Estimates for ideal, clean interfaces

When hexagonal Pt2Ge(10-10) on top of tetragonal V5Si3(110) is calculated with ML-r2SCAN+rVV10, the interfacial work of separation is 4.34 J/m².
When Pm-3m BaMoO3(111) on Fm-3m Ag(100) is calculated with ML-r2SCAN+rVV10, the interfacial work of separation is 2.04 J/m².
We ran ML-r2SCAN+rVV10 on orthorhombic CaTi2O4(010) on top of monoclinic Ni3Sn4(001) and found that its interfacial work of separation is 1.6 J/m².
When orthorhombic YSi(001) on top of cubic Ca3SnO(110) is calculated with ML-r2SCAN+rVV10 (remark: this method failed a lab check: work of separation), the interfacial work of separation is 0.99 J/m².